{"formula": "Rb₂P₃USe₆", "sg": "Fmmm", "xc": "ML-r2SCAN+rVV10", "inverse volume compressibility [GPa]": 19}
{"formula": "Nb₂Cr₃Mn", "sg": "R3̄m", "xc": "ML-DFT (r2SCAN)", "inverse volume compressibility [GPa]": 200}
{"formula": "LaAg₂Au₂", "sg": "Ibam", "xc": "ML-DFT (r2SCAN)", "inverse volume compressibility [GPa]": 84}
{"formula": "K₂NbTe₃O₁₂", "sg": "R3̄m", "xc": "ML-DFT (r2SCAN)", "inverse volume compressibility [GPa]": 96}